Formula  Symmetry  Functional  Bulk modulus [GPa]
triclinic Sr7Mg2InNiAgP2  P1  ML-r²SCAN  28
monoclinic Sr4PdAg2  C2/m  ML-r²SCAN  26
orthorhombic Y3ScGe2C  Immm  ML-r²SCAN  85
tetragonal La5PtAg4  P4/mmm  ML-r²SCAN  59
tetragonal Cr3Ru10Pt2Au  P-4m2  ML-r²SCAN  245
tetrabasic lead sulfate (Pb5O4(SO4))  -  ML-r²SCAN  33
monoclinic Sc8OAg2  C2/m  ML-r²SCAN  78
tetragonal ErRa2O4At  P4/mmm  ML-r²SCAN  63
Ga3Al2Co2  Immm  ML-r²SCAN  121
orthorhombic K3SbAs4  Cmmm  ML-r²SCAN  19
triclinic C13H22B2N2Be  P-1  ML-r2SCAN+rVV10  11
monoclinic CaAg2GeCl8  P2/m  ML-r²SCAN  17
rhombohedral ThScNi4  R-3m  ML-r²SCAN  140
rhombohedral ordered BaTe0.25S0.75  R-3m  ML-r2SCAN+rVV10  43
cubic H2KAgF6  Fm-3m  ML-r²SCAN  33
orthorhombic ordered AlAs0.5P0.5  Pmm2  ML-r²SCAN  83
orthorhombic YCo2Al  Pmma  ML-r²SCAN  97
orthorhombic PtAl2  Cmcm  ML-r²SCAN  154
Mg3AgSb3  P-6m2  ML-r2SCAN+rVV10  52
monoclinic CrZn3P4  P2/m  ML-r2SCAN+rVV10  78
triclinic IrSi3P3  P-1  ML-r²SCAN  135
monoclinic MgIn4O3  P2/c  ML-r2SCAN+rVV10  54
tetragonal CaAg8Sn4  I4/mmm  ML-r²SCAN  73
monoclinic BiScTe3  P2_1/m  ML-r2SCAN+rVV10  28